Within ML-DFT-r2SCAN, melt-quenched amorphous In₀.₆₈Sn₀.₂₃Si₀.₀₅Zn₀.₀₄O₁.₆₂ (remark: a learned potential made the glass) is found to have a zero-frequency dielectric constant of 15.
Within ML-DFT-r2SCAN, amorphous Cu76Bi17Nb7 oxide (remark: a learned potential made the glass) is found to have a zero-frequency dielectric constant of 18.
Within ML-DFT-r2SCAN, melt-quenched amorphous HfLaOxNy (Hf:La = 60:40, O:N = 53:47) (remark: a learned potential made the glass) is found to have a zero-frequency dielectric constant of 25.
melt-quenched amorphous Al₀.₄₁B₀.₃P₀.₂₉ (2.609 g/cc) was studied in ML-DFT-r2SCAN (remark: a learned potential made the glass), where its zero-frequency dielectric constant equals 18.
Within ML-DFT-r2SCAN, melt-quenched amorphous AlLaOxNy (Al:La = 68:32, O:N = 50:50) (remark: a learned potential made the glass) is found to have a zero-frequency dielectric constant of 16.
Within ML-DFT-r2SCAN, melt-quenched amorphous Si₀.₄₈B₀.₄₇Ti₀.₀₅O₁.₇₆₅ (remark: a learned potential made the glass) is found to have a zero-frequency dielectric constant of 3.8.
Within ML-DFT-r2SCAN, melt-quenched amorphous HfBOxNy (Hf:B = 74:26, O:N = 66:34) (remark: a learned potential made the glass) is found to have a zero-frequency dielectric constant of 19.
amorphous Al84Si12Y4 oxide was studied in ML-DFT-r2SCAN (remark: a learned potential made the glass), where its zero-frequency dielectric constant equals 8.